Output of a DFT surrogate for real and hypothetical materials (not simulated directly).

ML-r²SCAN run on Cu2AgGeTe4 (P-3m1) finished: density = 6.54 g/cm³